# Machine-learning estimates for possibly hypothetical materials (not first-principles results)

ML-r²SCAN+rVV10 run on tetragonal CuAl2(110) deposited on rhombohedral KNdS2(0001) finished: interface dipole = 2.1 eV